Estimates from a network trained on simulations:

Gd5Re2B6 (space group R-3m) | ML-r2SCAN | incompressibility: 108 GPa